Estimates for ideal, clean interfaces

compound & functional & remark & W$_{sep}$ [J/m^2] \\
\hline
P63/mmc Al5C3N(0001) on R3m Ga3PO7(11-20) & ML-r2SCAN+rVV10 & - & 1.8 \\
IrGe$_{4}$(0001) [P3$_{1}$21]/W$_{2}$C(101) [Pbcn] & ML-r2SCAN+rVV10 & - & 3.8 \\
In(110) [I4/mmm]/NdOCl(001) [P4/nmm] & ML-r2SCAN+rVV10 & this method failed a lab check: work of separation & 0.2 \\
Fm-3m Co2FeAl(110) on I-42d ZnGeAs2(110) & ML-r2SCAN+rVV10 & this method failed a lab check: work of separation & 2.4 \\
MgCu$_{2}$(111) [Fd$\bar{3}$m]/AlGaN$_{2}$(100) [Pmc2$_{1}$] [wurtzite (11-20)] & ML-r2SCAN+rVV10 & this method failed a lab check: work of separation & 1.8 \\
Aem2 Bi2TeO5(100) on Pnma NdScO3(100) & ML-r2SCAN+rVV10 & - & 1.2 \\
RuAl(110) [Pm$\bar{3}$m]/ZrSe$_{2}$(0001) [P$\bar{3}$m1] & ML-r2SCAN+rVV10 & this method failed a lab check: work of separation & 1.1 \\
LaMg$_{2}$(100) [Fd$\bar{3}$m]/NiSb(10$\bar{1}$1) [P6$_{3}$/mmc] & ML-r2SCAN+rVV10 & - & 2.4 \\
SrSn$_{2}$As$_{2}$(0001) [R$\bar{3}$m]/GeTe(100) [Fm$\bar{3}$m] & ML-r2SCAN+rVV10 & this method failed a lab check: work of separation & 0.4 \\
Sc(0001) on LaB6(111) (calcium hexaboride structure) & ML-r2SCAN+rVV10 & this method has passed no lab check, and failed one on pairs that react & 2.8 \\